Machine-learning estimates, not calculations

| crystal | method | interface separation energy [J m-2] |
|---|---|---|
| C11b TaNi₂ (001) deposited on cubic Mo₃Ge (100) | ML-predicted r2SCAN+rVV10 | 4.74 |